Output of a DFT surrogate for real and hypothetical materials (not simulated directly):

an ML model of the study of adsorption in HSE06+D4 (starting from r2SCAN's structures) predicts that the (10-13) surface of Ru2B3 (P63/mmc) has an E_ads of NH3 (HSE06+D4) of -1.47 eV.
ML-RPBE predicts that the (001) face of orthorhombic RaNiAg4 (Pmma) has a N adsorption energy (RPBE) of 0.98 eV.
ML-RPBE gives the (112) surface of ZrAg2Au (I-4m2) a H adsorption energy (RPBE) of -0.28 eV.
an ML model of the study of adsorption in HSE06+D4 (starting from r2SCAN's structures) predicts that the (112) face of tetragonal CrPt2Cu (I4/mmm) has a H adsorption energy (HSE06+D4) of -0.74 eV.
an ML model of the study of adsorption in HSE06 (starting from r2SCAN+rVV10's structures) gives the (1-11) face of triclinic H12C12NO2 (P-1) a HSE06-calculated sulfur adsorption energy ΔE_S of 0.52 eV.
ML-DFT-r2SCAN gives the (01-12) face of rhombohedral CoRh3O6 (R3) a ΔE_ads(H2O) at the r²SCAN level of -1.34 eV.
ML-RPBE gives the (001) face of tetragonal Zr2Al5Tl4Ga (I41/acd) a ΔE_ads(OH) at the RPBE level of 0.43 eV.
ML-RPBE gives the (110) surface of Pd2Pt9Ga3 (Cmcm) an O adsorption energy (RPBE) of 1.31 eV.
ML-DFT-r2SCAN predicts that the (10-1) face of monoclinic VMnAs2 (P21/m) has an E_ad of O using r²SCAN of -0.20 eV.
ML-DFT-r2SCAN predicts that the (001) face of monoclinic Na2In3Ge (Cm) has a ΔE_ads(OH) at the r²SCAN level of -0.86 eV.
an ML model of the study of adsorption in HSE06 (starting from r2SCAN+rVV10's structures) gives the (120) face of monoclinic LiTeSeCl (P21/c) an adsorption energy E_ads of CO calculated with the HSE06 hybrid functional of -0.05 eV.
ML-RPBE predicts that the (201) face of monoclinic CoPd2Pt8 (C2/m) has a H adsorption energy (RPBE) of -0.37 eV.
ML-RPBE predicts that the (110) face of tetragonal La2MnNi9 (P4/mmm) has a ΔE_ads(CO) at the RPBE level of -2.00 eV.
an ML model of the study of adsorption in HSE06+D4 (starting from r2SCAN's structures) predicts that the (11-21) face of hexagonal MgNiAs (P-62m) has an E_ads of HCOO (HSE06+D4) of -2.63 eV.
ML-RPBE predicts that the (311) surface of Ti2WTc (Fm-3m) has a ΔE_ads(CO) at the RPBE level of -2.55 eV.
ML-DFT-r2SCAN predicts that the (11-1) face of triclinic Zr3Ta15SiC14N3 (P-1) has an E_ad of O using r²SCAN of -1.30 eV.